Estimated by a model fitted to DFT

orthorhombic WTe$_{2}$(001)/orthorhombic Ca$_{3}$GeO(121) stack | surrogate r2SCAN+rVV10 (remark: this method failed a lab check: work of separation) | work of interfacial separation: 0.8 J m-2
tetragonal TiAlN$_{2}$(001) [rock salt (100)]/cubic TaN(100) stack | surrogate r2SCAN+rVV10 | work of interfacial separation: 1.8 J m-2